Source of all values: a machine-learned model estimating the named method's output, not calculations or measurements. Some random noise has been added.

Within the surrogate r2SCAN approximation, the relaxed interfacial work of separation for CrB-type VB(101) covered first with 1.3e15 P atoms per square centimetre and then with NiAl(110) (remark: not checked against measurements) takes the value about 1.0 J/m2.
For the In_Si substitutional defect at the interface that Si(001) forms with amorphous La0.8Si0.2O1.6 (remark: an idealized interface; a learned potential made the glass), the segregation energy (final minus initial energy as the dopant leaves the semiconductor interior for the best interface site) at the surrogate r2SCAN level of theory is -0.32 eV.
System: the MgGe3V complex in Si (remark: all defects neutral); functional: surrogate HSE06; cumulative binding energy: 3.8 eV.
Checked the surrogate r2SCAN relaxed separation work for zircon-type ZrSiO4(101) covered first with Cl at an areal density of 7.9 nm^-2 and then with Au(001) (remark: not checked against measurements) and got 0.3 J/m².
Applied to the NiAl(110)/MgF2(110) (rutile structure) boundary decorated with 1.3e15 C atoms per square centimetre (remark: not checked against measurements), surrogate r2SCAN gives the work of adhesion (energy per area to part the interface into relaxed surfaces, leaving the impurity where the energy is lower) as 0.75 J/m2.
With surrogate HSE06, the trap binding energy (last interstitial only, all species neutral, positive if trapped) for the H interstitial attached to a vacancy with two Bi on neighbouring lattice sites in Si is 2.56 eV.
